Surrogate-model predictions

Calculations on the ScB12(111)/Cs(110) interface with surrogate r²SCAN+rVV10 yield a work of separation W_sep of 1.49 J/m2.

With surrogate r²SCAN+rVV10, we obtain for the V6Si5(011)/PtSi(101) interface a work of separation W_sep of 3.29 J/m2.

Calculations on the Cu2HgGeS4(001)/KI(100) interface with surrogate r²SCAN+rVV10 yield a work of separation W_sep of 0.3 J/m2.

With surrogate r²SCAN+rVV10, we obtain for Fd-3m LuRh2(100) on Fd-3m HfMo2(110) a work of separation W_sep of 4.78 J/m2.

With surrogate r²SCAN+rVV10, we obtain for the Re(0001)/Ag2O(110) interface (remark: this method failed a lab check: work of separation) a work of separation W_sep of 3.38 J/m2.

Calculations on the YZn(100)/Au(110) interface with surrogate r²SCAN+rVV10 yield a work of separation W_sep of 3.77 J/m2.

Calculations on the Ce(111)/rock salt-structured VC(110) interface with surrogate r²SCAN+rVV10 (remark: this method has passed no lab check, and failed one on pairs that react) yield a work of separation W_sep of 4.45 J/m2.

Calculations on the Ni2Si(001)/Hf2Ge(211) interface with surrogate r²SCAN+rVV10 yield a work of separation W_sep of 3.82 J/m2.

Calculations on the MoP2(021)/δ-NbN(100) interface with surrogate r²SCAN+rVV10 yield a work of separation W_sep of 1.88 J/m2.

With surrogate r²SCAN+rVV10, we obtain for the NiSi2(110)/Ca(110) interface a work of separation W_sep of 2.78 J/m2.

Calculations on the LaPd3(100)/ScF3(110) interface with surrogate r²SCAN+rVV10 (remark: this method failed a lab check: work of separation) yield a work of separation W_sep of 0.81 J/m2.

Calculations on the CaMg2N2(0001)/Ca2Pt3O8(0001) interface with surrogate r²SCAN+rVV10 yield a work of separation W_sep of 1.42 J/m2.

With surrogate r²SCAN+rVV10, we obtain for the K(110)/BaF2(110) interface (remark: this method failed a lab check: work of separation) a work of separation W_sep of 0.33 J/m2.

Calculations on the Ru(0001)/Mo-terminated A15-structured Mo3Si(001) interface with surrogate r²SCAN+rVV10 (remark: this method has passed no lab check, and failed one on pairs that react) yield a work of separation W_sep of 4.43 J/m2.

Calculations on the Ir(111)/Ag2SO4(111) interface with surrogate r²SCAN+rVV10 (remark: this method failed a lab check: work of separation) yield a work of separation W_sep of 1.38 J/m2.

With surrogate r²SCAN+rVV10, we obtain for the Pt3Si(10-1)/MgPd(100) interface a work of separation W_sep of 3 J/m2.